In place of calculations or measurements, all entries below give a machine-learned model's estimate of what the named method would yield. Some random noise has been added.

With exchange and correlation described by estimated HSE06, the pair binding energy for interstitial Pd next to substitutional C on the P site in InP (F-43m) (remark: all defects neutral) is 0.78 eV.
In this work, the pair dissociation energy (energy needed to split the neutral pair into isolated neutral defects) for H occupying one O site and substitutional N on the O site on neighbouring sites in Y2O3 (Ia-3) at the estimated HSE06 level is about 0.6 eV.
The value we adopt for the estimated r2SCAN film-substrate work of separation (including relaxation, with the impurity remaining on the surface where it is more stable) of a film of Sn(100) on W2C(111) (ζ-Fe2N structure) with a sheet density of 8.2e14 B atoms per cm² at the interface (remark: not checked against measurements) is 1.05 J/m².
For reference, the estimated HSE06 pair binding energy (energy of the isolated neutral defects minus that of the neutral pair) for the first-neighbour pair formed by La at a site normally held by Cd and the Li_i defect in zinc-blende CdTe is about 0.6 eV.
The estimated r2SCAN functional places the interface segregation energy (referenced to the dopant inside the semiconductor, negative if the best interface site attracts it) for one N atom in an interstitial position at the plane of contact between amorphous SiO1.22N0.52 and Si(001) (remark: an idealized interface; a learned potential made the glass) at about -0.5 eV.
As for Hf substituting for Si and one Sb atom in place of a host C atom side by side in 4H-SiC, the binding energy (separated minus paired, all defects neutral) with estimated HSE06 comes out at -0.14 eV.
The total binding energy obtained with estimated HSE06 for the dopant-decorated vacancy In3BiV in silicon (remark: all defects neutral) is about 6.7 eV.
The estimated HSE06 prediction for the neutral-pair binding energy of a complex of H substituting for O and Mn at a site normally held by Zr at nearest-neighbour separation in ZrSiO4 (I41/amd) is about 1.59 eV.
The estimated r2SCAN prediction for the segregation energy (negative when the best interface site is more stable than a site inside the semiconductor) of substitutional Te where TiSi2 meets Ge(110) (remark: an idealized interface) is -2.3 eV.
We report the estimated HSE06 neutral-pair binding energy for LaAlO3 (R-3c) containing the Zr_i defect and F occupying one O site as nearest neighbours as 0.0 eV.
